Formula & Symmetry & System & Theory & Remark & Result \\
\hline
junction between In0.3125Al0.6875As0.25P0.75 and Ga0.375Al0.625As, coherently strained to (110)-oriented GaAs & - & - & ML-HSE06 + spin-orbit coupling & this method failed a lab check & ΔE_v (first layer relative to the second layer) -0.34 eV \\
Sr3Fe3Cu6Si4O24 & P1 & - & ML-HSE06 & - & high-frequency dielectric constant 5.31 \\
Cs2TiSe4 & C2/m & - & ML-r2SCAN+rVV10 & - & m_h* 1.74 mₑ \\
ScGa on c-BN(001) & - & - & ML-r2SCAN with HSE06 band edges & this method failed a lab check & Φ_Bn 3.18 eV \\
SrLaGa6AgS12 & P1 & - & ML-r²SCAN & - & direction-averaged phonon thermal conductivity of the isotopically pure crystal at room temperature from the Boltzmann transport equation with r2SCAN 0.62 W m⁻¹ K⁻¹ \\
BaP8 & P-1 & substitutional O on the P site (O_P) & ML-r2SCAN with HSE06 band edges & further charges may be stable & (0/-1) acceptor level above the valence band 0.78 eV \\
Y2CdS4 & Fd-3m & - & ML-r²SCAN & without LO-TO splitting & highest-frequency Γ mode without LO–TO splitting 335 cm-1 \\
Li2Se2O5 & P21/c & - & ML-r2SCAN+D4 & - & estimated energy band gap 4.16 eV \\
K3VO4 (tripotassium vanadate) & Pnma & - & ML-r2SCAN+rVV10 & - & compression modulus 38.9 GPa \\
NaPO3 (sodium metaphosphate) & P-1 & substitutional F on the O site (F_O), in the growth limit that most favours this defect & ML-r2SCAN with HSE06 band edges & further charges may be stable & defect formation energy at mid-gap 1.01 eV \\
PdCoO2 (01−12) (delafossite type) covered by Rh (001) & - & - & ML-r2SCAN+rVV10 & this method failed a lab check & interfacial cleavage energy 2.75 J/m² \\
Ba2CaSi2O2 & P21/m & (110) surface & ML-r²SCAN & - & surface formation energy 0.59 J/m² \\